Properties predicted by machine learning for materials that may not exist.

- orthorhombic YOs₂SiC(170) surface (Cmcm): ML-r²SCAN workfunction 3.97 eV
- tetragonal Rh₃La₂Ga₄(114) surface (I4/mmm): ML-r²SCAN workfunction 3.63 eV